These calculated values have been blurred a little, so none is exact.

Within approximate HSE06, the top of the highest hop in which the guest moves for migration of the S_O–V_O pair in corundum alumina (R-3c, neutral charge state) (remark: At the highest saddle the closed shell isn't the lowest electronic state) comes to about 4.6 eV.
The approximate HSE06 data give the migration barrier (in all three dimensions) for boron-vacancy-assisted migration of boron-site zinc in zinc-blende boron arsenide (F-43m, net charge -4) (remark: The guest and the vacancy have formal charges of one sign, so they may repel, and be kept together only by the definition; In r2SCAN a form with the empty site further from the guest, or the host further rearranged, lies up to 0.2 eV below the lowest compact form; The r2SCAN search in 216 sites also met a path whose top is at only about 3.1 eV) as 4.3 eV.
Modelling the crystalline Ag–a-Al2O3 interface, with 4.5 O/nm² at the interface (remark: a learned potential made the glass) with approximate r²SCAN, one finds that the unrelaxed work of separation is about 1.7 J/m².
Based on approximate r²SCAN, the free energy of segregation to grain boundaries for Se in Cu at 800 K is estimated at about -0.84 eV.
Checked the approximate HSE06 metastable transition level below conduction band (+1/0) for N on O's site next to Zr on La's site in hexagonal La2O3 (P-3m1) and got 3.28 eV.
Checked the approximate r2SCAN+rVV10 with HSE06 band edges valence offset (film less substrate) for Pnma Sb2Se3(100) grown on Pca21 CoAsS(010) and got -0.15 eV.
For migration of the Re_Au–V_Au pair in gold, approximate r²SCAN gives the vacancy formation energy as 0.86 eV.
The entry for Ru(0001) on K-ended KMgF3(001) (cubic perovskite structure) (remark: this method failed a lab check: a work of adhesion's change between two substrates) records the approximate r2SCAN+rVV10 work of separation as about 0.8 J/m².
Approximate HSE06 puts the binding energy (positive if they attract) (between neutral defects) for Sc on Si's site next to Sc on Si's site in 4H-SiC (P63mc) at 0.1 eV.
